Estimates, from a fitted model

ML-estimated band gap [eV]:
ZnGeTe$_3$ [No. 12]: 0.68
Ba3Sc2Ge3O12: 4.87
WHg$_2$Rb$_2$S$_6$: 2.44
Mn$_3$La$_8$B$_2$S$_6$O$_{12}$: 2.52
TmBiP2S8 [I41/amd]: 1.86
GaSnTe3 [R-3]: 0.82
CsGdMnO3: 3.22
CsNd2Ag3Te4.95Se0.05: 1.24
Ru(CrO4)2: 0.85
In$_{0.85}$Ga$_{0.15}$As$_{0.76}$Sb$_{0.24}$: 0.33
Cu$_{2.0394}$Ag$_{0.0206}$Zn$_{1.02}$Ge$_{0.57}$Si$_{0.41}$Se$_4$ [No. 82]: 1.56
SnTe$_{0.03}$Se$_{0.97}$: 0.83
In1.03Al0.97O3: 4.26
Al$_2$As$_4$Ba$_2$Sr: 1.24
LaAgGeSe$_4$: 1.93
cesium hexachlororuthenate(IV): 1.66